# Output of a DFT surrogate for real and hypothetical materials

With ML-r2SCAN+rVV10, we obtain for Pnma BiCuS₂ (001)/C2/m As₂Te₃ (100) (remark: this method failed a lab check) a work per unit area to separate the interface into two free surfaces of 0.30 J/m2.
Calculations on Ag₂₄CrP₇Zn₃₂ (space group No. 1) with ML-hybrid DFT (HSE06) yield a predicted energy band gap of 0.00 eV.